1. RbYP4O12 [P21/c], at 300 K: ML-r2SCAN four phonon percent of heat carrying phonons scattering 17.3